Machine-learning estimates, not calculations

We ran estimated r2SCAN+rVV10 on the Bi(0001)/Ca₂AsI(0001) interface (remark: this method failed a lab check: work of separation) and found that its work of separation is 0.23 J/m².

When the ZrW₂(110)/MgB₂(101̄1) interface is calculated with estimated r2SCAN+rVV10, the work of separation is 4.09 J/m².

When the Au(110)/Nb₄O₅(100) interface is calculated with estimated r2SCAN+rVV10, the work of separation is 2.86 J/m².

We ran estimated r2SCAN+rVV10 on P63/mmc ZrNi3(10-10) on Im-3m W(111) and found that its work of separation is 4.47 J/m².

We ran estimated r2SCAN+rVV10 on the Pd₇Se₄(100)/Mg₂NF(101) interface (remark: this method failed a lab check: work of separation) and found that its work of separation is 1.26 J/m².

When the PtSn(101̄0)/NbAs(103) interface is calculated with estimated r2SCAN+rVV10, the work of separation is 1.31 J/m².

When the WTe₂(001)/DyH₂(111) interface is calculated with estimated r2SCAN+rVV10, the work of separation is 1.06 J/m².

We ran estimated r2SCAN+rVV10 on the Ti(0001)/SrSn(010) interface and found that its work of separation is 1.58 J/m².

We ran estimated r2SCAN+rVV10 on the ZrSi₂(001)/PaIr₃(100) interface and found that its work of separation is 4.77 J/m².

We ran estimated r2SCAN+rVV10 on the Ca₃BiN(100)/Sr₂Si(100) interface and found that its work of separation is 1.45 J/m².

When the TbMg(110)/Ti₃Ge(101) interface is calculated with estimated r2SCAN+rVV10, the work of separation is 2.26 J/m².

We ran estimated r2SCAN+rVV10 on the TiN(100)/PaAs₂(001) interface and found that its work of separation is 0.92 J/m².

When the LaMg₂(111)/Er(0001) interface is calculated with estimated r2SCAN+rVV10, the work of separation is 2.16 J/m².

When the Rh(111)/BaWO₄(101) interface is calculated with estimated r2SCAN+rVV10 (remark: this method failed a lab check: work of separation), the work of separation is 0.74 J/m².

We ran estimated r2SCAN+rVV10 on F-43m CdSe(100) on I4/mcm Ba3TiS5(001) and found that its work of separation is 1.09 J/m².

We ran estimated r2SCAN+rVV10 on the NiSi(111)/KN₃(001) interface (remark: this method failed a lab check: work of separation) and found that its work of separation is 0.68 J/m².